Estimates, from a fitted model

Columns: ML-estimated isotropic shear modulus [gigapascals]; ML-estimated atomic volume Ω [Å^3]; ML-estimated point of fusion [K]
F3Ge7 is 21.3 18.79 650
Ga2Si is 37.4 19.26 580
GdRh3C0.19B0.81 is 70 14.49 1800
ZnMg5O6 (zinc magnesium oxide) is 115 9.40 2500
SbH3 is 4.56 17.59 240
BeAl2C2 is 119 10.10 2100
TiSn is 52 20.3 1600
BrO2 is 11.1 16.92 350
ONbP is 100 13.23 1800
Ru-Ir compound Ru0.97Ir0.03 is 190 13.62 2500
Si2Os3 is 118 13.51 2100
Bi2Pd3 is 23.4 19.48 1000
In(FeB)2 is 87 10.67 1500
CsGe2CrO6 is 43.9 14.50 1700
ZnTiNi2As2 is 53 14.55 1300
AlHgCuSe3 (aluminum mercury copper selenide) is 22.4 23.5 1200
cubic ZrN0.6769O0.2901 (Fm-3m) is 131 12.21 3000
Ba0.92Ni4Sb6.73Sn5.27 is 45.4 23.2 1100
NaFeSeBr8 is 6.3 31.4 480
Y0.99Ca0.01CrO3 (yttrium calcium chromium oxide) is 107 10.89 2700
Ce-Sr compound Ce0.98Sr0.02 is 11.8 33.3 770
CaFe2As1.91P0.09 is 27.6 17.09 1400
GeO4Ru is 108 10.03 1500
Ni0.8Ba0.2O (nickel barium oxide) is 49.7 12.46 1900